Estimates for ideal, clean interfaces

| crystal | theory | remark | work of separation [J/m²] |
|---|---|---|---|
| Cmcm InVO4(010) on P21/c TaON(100) | estimated r²SCAN+rVV10 | - | 1.14 |
| P63/mmc InSe(0001) on R-3m RbLuO2(0001) | estimated r²SCAN+rVV10 | - | 0.29 |
| orthorhombic platinum silicide (011) with a titanium disilicide (010) (Cmcm) overlayer | estimated r²SCAN+rVV10 | - | 2.89 |
| P21/m Pt6Si5(001) on Cmcm SrSn(001) | estimated r²SCAN+rVV10 | - | 2.04 |
| Fd-3m MgCu2(111) on R-3m Y2C(0001) | estimated r²SCAN+rVV10 | - | 2.88 |
| rhombohedral antimony triiodide (01-12) with a rhombohedral Sb2TeSe2(0001) overlayer | estimated r²SCAN+rVV10 | - | 0.2 |
| rhombohedral SmSI(0001) with a hexagonal lanthanum(0001) overlayer | estimated r²SCAN+rVV10 | this method failed a lab check: work of separation | 0.9 |
| L12 HfIr3(100) with a hexagonal titanium(10-10) overlayer | estimated r²SCAN+rVV10 | - | 6.53 |